Approximate values from a learned model (not calculations)

## C<sub>6</sub>H<sub>6</sub>N<sub>2</sub>O<sub>3</sub> [P-1]
ML-r²SCAN+rVV10 results
slope of E<sub>g</sub> versus pressure: -97 meV/GPa

## SmPO<sub>4</sub> [P2<sub>1</sub>/c]
ML-DFT (r2SCAN) results
remark: 4f levels left out
slope of E<sub>g</sub> versus pressure: 31 meV/GPa